Formula  Symmetry  Case  Functional  Remark  Result
Hf3SiO8  I-42m  N on O's site, in the growth that favours it most  ML-r²SCAN with HSE06 band edges  further charges may be stable  formation energy with Fermi level in mid gap 0.95 eV
monolayer TiS3 on Pt3Sn(111)  -  -  ML-r²SCAN+rVV10  -  unrelaxed work of separation 1.13 J/m²
(0 3 1) YTeCl surface  Pmmn  -  ML-r²SCAN  -  adsorption energy of N by r2SCAN 1.02 eV
Ga3GeF7  Cm  -  ML-HSE  -  electronic permittivity 3.15